Estimated by a model fitted to DFT

crystal & theory & remark & work of separation [J/m²] \\
\hline
Pnnm PtGe2(010) on Pnma NiGe(101) & ML-predicted r2SCAN+rVV10 & - & 2.1 \\
TbZn (100)/CsAu (110) & ML-predicted r2SCAN+rVV10 & this method failed a lab check: work of separation & 1.3 \\
LaCd (110)/Ti$_3$Al (0001) & ML-predicted r2SCAN+rVV10 & - & 2.52 \\
R-3c Ga2O3(01-12) on Cmc21 Ca3Ti2O7(110) & ML-predicted r2SCAN+rVV10 & - & 1.91 \\
Pmmn Cu3Al(100) on F-43m CuBr(110) & ML-predicted r2SCAN+rVV10 & this method failed a lab check: work of separation & 0.88 \\
LiTl (100)/BaWO$_4$ (112) & ML-predicted r2SCAN+rVV10 & this method failed a lab check: work of separation & 0.92 \\
Cu (110)/YSi (010) & ML-predicted r2SCAN+rVV10 & - & 2.57 \\
Pt$_3$Si (110)/GeSe (100) & ML-predicted r2SCAN+rVV10 & this method failed a lab check: work of separation & 1.34 \\